Estimated by a model fitted to DFT

estimated r2SCAN+rVV10 predicts that R-3m Sb(0001) on P63/mmc TaS2(0001) has an ideal work of separation (W_sep) of 0.44 J/m^2.

estimated r2SCAN+rVV10 gives a film of W(110) on MgAl2O4(001) (remark: this method failed a lab check: a work of adhesion's change between two substrates) a separation work of 1.15 J/m^2.

estimated r2SCAN+rVV10 predicts that Pm-3m VIr3(111) on R-3m Bi(0001) has an ideal work of separation (W_sep) of 1.56 J/m^2.

estimated r2SCAN+rVV10 predicts that hexagonal Pt2Ge(10-11) covered by tetragonal CoPt(100) has an ideal work of separation (W_sep) of 3.63 J/m^2.

estimated r2SCAN+rVV10 predicts that cubic ZrRu(100) covered by cubic HfRu(100) has an ideal work of separation (W_sep) of 7.02 J/m^2.

estimated r2SCAN+rVV10 gives tetragonal HfH2(101) covered by orthorhombic PtSi(101) an ideal work of separation (W_sep) of 2.68 J/m^2.

estimated r2SCAN+rVV10 gives a film of RuAl(110) on CaMoO4(112) (remark: this method failed a lab check: a work of adhesion's change between two substrates) a separation work of 0.95 J/m^2.

estimated r2SCAN+rVV10 gives tetragonal BaMoO4(001) covered by CsCl-type NdHg(100) (remark: this method failed a lab check: work of separation) an ideal work of separation (W_sep) of 1.42 J/m^2.

estimated r2SCAN+rVV10 predicts that antiperovskite K3OI(100) covered by cementite-type Cr3C(011) (remark: this method failed a lab check: work of separation) has an ideal work of separation (W_sep) of 2.01 J/m^2.

estimated r2SCAN+rVV10 gives Td-WTe2(001) covered by hexagonal Mg(0001) an ideal work of separation (W_sep) of 0.48 J/m^2.

estimated r2SCAN+rVV10 predicts that cubic MgAu(111) covered by MoSi2-type TaNi2(110) has an ideal work of separation (W_sep) of 2.94 J/m^2.

estimated r2SCAN+rVV10 predicts that Cu3Au-type PaIr3(110) covered by cubic V3Sn(110) has an ideal work of separation (W_sep) of 6.58 J/m^2.

estimated r2SCAN+rVV10 predicts that rhombohedral SnSb2Te4(0001) covered by orthorhombic SrV2O6(100) has an ideal work of separation (W_sep) of 0.24 J/m^2.

estimated r2SCAN+rVV10 gives orthorhombic Pd3Te2(010) covered by cubic LaCd(110) an ideal work of separation (W_sep) of 2.4 J/m^2.

estimated r2SCAN+rVV10 gives trigonal SnS2(0001) covered by hexagonal TaB2(10-12) (remark: this method failed a lab check: work of separation) an ideal work of separation (W_sep) of 2.13 J/m^2.

estimated r2SCAN+rVV10 gives orthorhombic SiSe2(110) covered by tetragonal Si3Ge(210) [diamond structure (310)] an ideal work of separation (W_sep) of 0.32 J/m^2.

estimated r2SCAN+rVV10 gives Fm-3m Ir(111) on R-3m KYS2(10-14) (remark: this method failed a lab check: work of separation) an ideal work of separation (W_sep) of 1.44 J/m^2.

estimated r2SCAN+rVV10 gives a film of Ce(001) on MoN(10−10) (remark: this method has passed no lab check, and failed one on pairs that react) a separation work of 3.17 J/m^2.

estimated r2SCAN+rVV10 predicts that hexagonal Hf2S(10-10) covered by cubic V3Ge(111) has an ideal work of separation (W_sep) of 3.25 J/m^2.

estimated r2SCAN+rVV10 predicts that α-V3S(110) covered by cubic TaN(100) has an ideal work of separation (W_sep) of 3.96 J/m^2.

estimated r2SCAN+rVV10 predicts that cubic Li2Te(111) covered by tetragonal LaOF(101) has an ideal work of separation (W_sep) of 0.54 J/m^2.

estimated r2SCAN+rVV10 gives cubic LaMg(111) covered by trigonal Ti2O(01-11) an ideal work of separation (W_sep) of 1.84 J/m^2.

estimated r2SCAN+rVV10 gives orthorhombic InI(010) covered by WC-type ZrTe(10-11) (remark: this method failed a lab check: work of separation) an ideal work of separation (W_sep) of 1.03 J/m^2.

estimated r2SCAN+rVV10 predicts that I4/mmm TiAl3(001) on R-3m RbNdO2(10-14) (remark: this method failed a lab check: work of separation) has an ideal work of separation (W_sep) of 1.28 J/m^2.